Estimated by a model fitted to DFT

| formula | functional | remark | work of separation per unit area [J m⁻²] |
|---|---|---|---|
| Fe(110) on top of RuB2(100) | estimated r2SCAN+rVV10 | - | 4.19 |
| Pm-3m Po(100) on Pca21 HfO2(110) | estimated r2SCAN+rVV10 | this method failed a lab check: work of separation | 0.63 |